Surrogate-model predictions

Formula; Theory; Remark; Work of separation [J/m²]
orthorhombic NbB(010) covered by hexagonal NbB2(0001); surrogate r2SCAN+rVV10; -; 5.01
β-YSF(0001) covered by monoclinic Y2Si2O7(110); surrogate r2SCAN+rVV10; -; 1.5
β′-NbRu(110) covered by tetragonal Hf2Ge(101); surrogate r2SCAN+rVV10; -; 4.49
P-3m1 Co2AlSi2(0001) on F-43m ZnSe(111)A; surrogate r2SCAN+rVV10; this method failed a lab check: work of separation; 1.01
CuPd(110) on La-ended La2SiO5(010) (X1 oxyorthosilicate structure); surrogate r2SCAN+rVV10; this method failed a lab check: a work of adhesion's change between two substrates; 1.19
orthorhombic Ta3I7(001) covered by α-CdP2(100); surrogate r2SCAN+rVV10; -; 0.29
tetragonal SrGa4(112) covered by cubic YZn(111); surrogate r2SCAN+rVV10; -; 1.91
rhombohedral In6WO12(0001) covered by fcc Pt(111); surrogate r2SCAN+rVV10; this method failed a lab check: work of separation; 1.25
cubic CsCl(110) covered by cubic Ca3SnO(110); surrogate r2SCAN+rVV10; -; 0.41
hexagonal BeO(0001)A covered by rutile RuO2(101); surrogate r2SCAN+rVV10; this method failed a lab check: work of separation; 2.79
film of Pb(001) on antifluorite-type Na2O(111); surrogate r2SCAN+rVV10; this method failed a lab check: a work of adhesion's change between two substrates; 0.4
cubic NaCl(110) covered by orthorhombic Cs2Se3(010); surrogate r2SCAN+rVV10; -; 0.26